Please note that all values here are machine-learned estimates of the indicated method's results, not actual calculations or measurements. Some random noise has been added.

Evaluating the segregation energy per atom (most stable interface position minus a position inside the semiconductor) for the Mg_Si substitutional defect at the interface of PtTe2 on Si(110) (remark: an idealized interface) with ML-r2SCAN gives -3.21 eV.
For reference, the ML-r2SCAN interface segregation energy for the Ca5Ge3/Ge(001) heterointerface hosting an interstitial H atom (remark: an idealized interface) is about -1.13 eV.
If ML-r2SCAN is used for an extra C atom between lattice sites in the interfacial region of ReSi/SiGe(001) (remark: an idealized interface), the resulting dopant segregation energy (positive if the dopant prefers the semiconductor interior to every interface site) is -1.9 eV.
For the H interstitial at the junction of ZrH and Si(110) (remark: an idealized interface), the best-site segregation energy at the ML-r2SCAN level of theory is about -1.25 eV.
The ML-r2SCAN energy of segregation (dopant at the optimal interface site minus dopant in the semiconductor) for Mo at an interstitial site at the Ge(001) face beneath a layer of ErSi (remark: an idealized interface) is about -1.9 eV.
For the energy of segregation (dopant at the optimal interface site minus dopant in the semiconductor) of the Cl_i defect at the buried interface of Pt-covered Si(001) (remark: an idealized interface), ML-r2SCAN yields -3.2 eV.
In the case of an interstitial W atom at the plane of contact between TiPt3 (relaxed from COD 1539263) and Si(001) (remark: an idealized interface), the segregation energy per atom (most stable interface position minus a position inside the semiconductor) from ML-r2SCAN is about -1.6 eV.
In this work, the energy of segregation (dopant at the optimal interface site minus dopant in the semiconductor) for the MgPd (relaxed from COD 1538006)/Si(111) heterointerface hosting a single Ag interstitial (remark: an idealized interface) at the ML-r2SCAN level is -1.8 eV.
Checked the ML-r2SCAN bulk-to-interface transfer energy (dopant energy at the best interface site minus that in the semiconductor) for CoSi2 on Si(110) with Bi at a site normally held by Si at the interface (remark: an idealized interface) and got -1.0 eV.
According to ML-r2SCAN, the minimum segregation energy (interface minus semiconductor interior, at the most favourable site) for a single Mo interstitial sitting between the Rh2Si film and the SiGe(001) surface (remark: an idealized interface) equals -2.35 eV.
The ML-r2SCAN prediction for the segregation energy of the TiSi2/Ge(111) heterointerface hosting interstitial Na (remark: an idealized interface) is about -1.4 eV.
The ML-r2SCAN result for the dopant segregation energy of the Ti_i defect at the interface that Si(001) forms with amorphous Sc0.8Y0.2O1.5 (remark: an idealized interface; a learned potential made the glass) is about -0.4 eV.
Q: What is the ML-r2SCAN solute segregation energy (energy with the dopant at its preferred interface site less that with it in the semiconductor) for the TiAl/SiGe(110) interface with a single Sb atom replacing Si (remark: an idealized interface)? A: about -1.0 eV.
In this work, the bulk-to-interface transfer energy (dopant energy at the best interface site minus that in the semiconductor) for the ErBi (relaxed from COD 1539423)/Si(111) interface with a single S interstitial (remark: an idealized interface) at the ML-r2SCAN level is -3.90 eV.
The segregation energy (energy change on moving the dopant from inside the semiconductor to its most stable interface site) obtained with ML-r2SCAN for the Zn_i defect where Yb meets Si(111) (remark: an idealized interface) is -2.5 eV.
The ML-r2SCAN prediction for the segregation energy (best interface site versus semiconductor bulk, negative values favour pile-up) of Mg on a host lattice site at an interface site in the W (bcc)/Si(110) stack (remark: an idealized interface) is -1.74 eV.
For Be substituting for Si at the buried interface of PdSi-covered SiGe(110) (remark: an idealized interface), we find the ML-r2SCAN segregation energy to be -1.3 eV.
The interface segregation energy (lowest-energy interface site minus semiconductor bulk site) that ML-r2SCAN assigns to a single Sn atom replacing Si where NiSi meets SiGe(110) (remark: an idealized interface) is -0.4 eV.
